formula  space group  case  theory  remark  result
a-ZrO2 with a crystalline W3Pt overlayer  -  -  ML-r²SCAN  a learned potential made the glass  unrelaxed work of separation 3.2 J/m²
I4/mcm V5Si3(110) on Imma Zn2SnO4(101) [spinel (111)]  -  -  ML-r²SCAN+rVV10 with HSE06 band edges  this method failed a lab check  electron barrier -0.4 eV
Ga4Ta2Yb  I4/mmm, no. 139  (101) face  ML-RPBE  -  adsorption energy of S by RPBE -2.2 eV
sodium tantalate  P2_1/c, no. 14  -  ML-r²SCAN  -  mean lattice thermal conductivity with one isotope of each element at 300 K by the Boltzmann equation in r2SCAN 3.1 W/(m K)
Pd2La2Ge  C2/c, no. 15  (11-1) face  ML-r²SCAN  -  work function 2.9 eV
amorphous W-B-Ta (34 at.% B and 6 at.% Ta, balance W)  -  -  ML-r²SCAN  a learned potential made the glass  formation energy 0.0 eV/atom
Al2RhFe  Pmmn, no. 59  (010) face  ML-r²SCAN  -  surface energy 1.9 J/m²
SnRu5Sc2B2  P4/mbm, no. 127  -  ML-GGA-PBEsol  -  formation energy -0.5 eV per atom
ZnAu2Ca3  P4/mmm, no. 123  -  ML-r²SCAN  -  bulk modulus 49 GPa
NiRe2B  I-4, no. 82  (301) face  ML-r²SCAN  -  surface energy 3.0 J/m²
Sn2PdSr2O8  C2/m, no. 12  -  ML-r²SCANh  without LO-TO splitting  highest zone-center phonon 632 cm⁻¹
Pd3ZrMg2  P4/mmm, no. 123  (201) face  ML-r²SCAN  -  surface energy 1.4 J/m²
AsTi6C4  P-6m2, no. 187  -  ML-r²SCAN  -  plasma frequency 2.7 eV
Al2GaAs3  Cc, no. 9  As_Ga, in the growth that favours it most  ML-r²SCAN with HSE06 band edges  further charges may be stable  formation energy with Fermi level in mid gap 1.7 eV
amorphous Sn-Si-O (cation ratio Sn:Si = 95:5)  -  -  ML-r²SCAN+rVV10  a learned potential made the glass  Young's modulus 123 GPa
icosahedral boron arsenide (B6As)  -  Na_i, in the growth that favours it most  ML-r²SCAN with HSE06 band edges  further charges may be stable  formation energy with Fermi level in mid gap 2.9 eV
Rh7Zr4Si6  Im-3m, no. 229  -  ML-r²SCAN  -  bulk modulus 202 GPa
Be3TcBi14Te7Pd14  P1, no. 1  -  ML-r²SCAN  -  shear modulus 25 GPa
YGa/aluminum arsenide (001) contact  -  -  ML-r²SCAN with HSE06 band edges  this method failed a lab check  electron barrier 0.5 eV
Ag2YSe2  I4/mmm, no. 139  -  ML-r²SCAN  -  plasma frequency 3.3 eV
Pnma BiF3(010) on P-3m1 Ta2C(01-11), fit 2  -  -  ML-r²SCAN+rVV10  this method failed a lab check  work of separation 1.8 J/m²
tetragonal tantalum arsenide (001)/hexagonal praseodymium(0001) interface, coincidence cell 2  -  -  ML-r²SCAN+rVV10  this method failed a lab check  work of separation 3.4 J/m²
amorphous tantalum silicon magnesium oxide (Si/(Ta+Si+Mg) = 0.28, Mg/(Ta+Si+Mg) = 0.2)  -  -  ML-HSE  a learned potential made the glass  predicted gap with tail states 4.9 eV
IrCo7  Fm-3m, no. 225  -  ML-GGA-PBEsol  -  phonon-limited resistivity at 300 K 9 μΩ cm